crystal; symmetry; functional; remark; result
Np3Te2; I4/mmm; ML-r2SCAN+D3; -; bulk modulus 56 GPa
BaGeOS2; P-1; ML-r2SCAN; -; ε∞ 3.99
SrNi2F6; R-3c; ML-r2SCAN+U; without LO-TO splitting; highest-frequency Γ mode without LO–TO splitting 478 cm-1
Sr2Zn2Ga; C2/c; ML-r2SCAN; -; estimated electronic band gap 0.00 eV